Output of a DFT surrogate for materials that may not exist (not first-principles results):

ML-HSE06 run on Si0.53Ti0.47O1.505N0.33 glass (remark: a learned potential made the glass) finished: predicted gap with tail states = 3.23 eV
ML-r²SCAN+D3 run on Ga12Ge13Sb16Se59 glass (remark: a learned potential made the glass) finished: predicted gap without tail states = 1.70 eV
ML-r2SCAN run on amorphous Si62Ta20Sc18 oxide (remark: a learned potential made the glass) finished: predicted gap with tail states = 4.05 eV
ML-HSE06 run on amorphous Te90Al7Sc3 oxynitride with 9% N (remark: a learned potential made the glass) finished: predicted gap with tail states = 3.18 eV
ML-r2SCAN run on 87.3SiO2·11.2MgO·1.5Al2O3 glass (remark: a learned potential made the glass) finished: predicted gap with tail states = 4.76 eV
ML-HSE06 run on 35.1Al2O3·47.3SiO2·17.6Y2O3 glass (remark: a learned potential made the glass) finished: predicted gap with tail states = 5.58 eV
ML-HSE06 run on amorphous As45Sb15Se40 (remark: a learned potential made the glass) finished: predicted gap without tail states = 1.83 eV
ML-HSE06 run on Ge10As19Se71 glass (remark: a learned potential made the glass) finished: predicted gap without tail states = 2.30 eV
ML-r²SCAN+D3 run on Ge14Si40Sb31Te15 glass (remark: a learned potential made the glass) finished: predicted gap without tail states = 1.16 eV
ML-HSE06 run on Si7Te26S67 glass (remark: a learned potential made the glass) finished: predicted gap without tail states = 2.06 eV
ML-HSE06 run on Si6As57Se37 glass (remark: a learned potential made the glass) finished: predicted gap without tail states = 2.00 eV
ML-r²SCAN+D3 run on Ga30Se16S54 glass (remark: a learned potential made the glass) finished: predicted gap without tail states = 1.95 eV
ML-HSE06 run on amorphous Ti71Mg20As9 oxide (remark: a learned potential made the glass) finished: predicted gap with tail states = 3.96 eV
ML-r²SCAN+D3 run on Ga5Si10As30Te55 glass (remark: a learned potential made the glass) finished: predicted gap without tail states = 1.11 eV
ML-HSE06 run on Si0.79Sr0.13Y0.08O1.696N0.089 glass (remark: a learned potential made the glass) finished: predicted gap with tail states = 5.08 eV
ML-r2SCAN run on amorphous Si50La36Sr14 oxide (remark: a learned potential made the glass) finished: predicted gap with tail states = 4.49 eV
ML-r2SCAN run on 92.5SiO2·7.5Al2O3 glass (remark: a learned potential made the glass) finished: predicted gap with tail states = 5.09 eV
ML-r²SCAN+D3 run on Ge15Si7Te17Se61 glass (remark: a learned potential made the glass) finished: predicted gap without tail states = 1.55 eV
ML-r2SCAN run on Si0.45Y0.35Sr0.2O1.122N0.335 glass (remark: a learned potential made the glass) finished: predicted gap with tail states = 3.41 eV
ML-HSE06 run on amorphous As27Ge15S51Se7 (remark: a learned potential made the glass) finished: predicted gap without tail states = 2.70 eV
ML-r2SCAN run on 36.1Al2O3·49.6SiO2·14.3Y2O3 glass (remark: a learned potential made the glass) finished: predicted gap with tail states = 4.49 eV
ML-r²SCAN+D3 run on Ge55Te45 glass (remark: a learned potential made the glass) finished: predicted gap without tail states = 1.00 eV
ML-HSE06 run on amorphous Ta42Si42Al16 oxide (remark: a learned potential made the glass) finished: predicted gap with tail states = 4.90 eV
ML-r2SCAN run on 67SiO2·13.6Sc2O3·19.3MgO glass (remark: a learned potential made the glass) finished: predicted gap with tail states = 4.33 eV
ML-HSE06 run on Si10As46Se44 glass (remark: a learned potential made the glass) finished: predicted gap without tail states = 2.18 eV
ML-r²SCAN+D3 run on Ga23Te13Se64 glass (remark: a learned potential made the glass) finished: predicted gap without tail states = 1.20 eV
ML-r²SCAN+D3 run on amorphous As21Ge14Si6Te59 (remark: a learned potential made the glass) finished: predicted gap without tail states = 1.04 eV
ML-r²SCAN+D3 run on Ga9Ge23Si5Se63 glass (remark: a learned potential made the glass) finished: predicted gap without tail states = 1.71 eV
ML-r²SCAN+D3 run on Ga13Ge32Se55 glass (remark: a learned potential made the glass) finished: predicted gap without tail states = 1.69 eV
ML-r2SCAN run on 40.6SrO·27.8SiO2·24.6ZrO2·7La2O3 glass (remark: a learned potential made the glass) finished: predicted gap with tail states = 4.13 eV
ML-r²SCAN+D3 run on Ge10As10Te55S25 glass (remark: a learned potential made the glass) finished: predicted gap without tail states = 1.17 eV
ML-r²SCAN+D3 run on Ge13Si30As6Te51 glass (remark: a learned potential made the glass) finished: predicted gap without tail states = 1.23 eV